Estimates, from a fitted model

Table. ML-estimated formation energy [eV/atom].
ordered SrZr0.75Ti0.25O3 is -3.59
Ba3Tl is -0.32
Al21Ni8 is -0.43
Ca6Ge2Mn is -0.44
AlBi2ClO4 is -1.96
Hg6Se2S7 is -0.19
Tb4Ga3 is -0.65
Sr2Fe6O11 is -2.03
PtBr4 is -0.36
Ta4Nb6Ru3 is -0.25
RbTe3 (I4/mcm) is -0.48
NaNi3I7 is -0.48
Ce2Br6O19 is -0.67
V2As is -0.52
Tl2PtI4 is -0.48
S2Sb is -0.25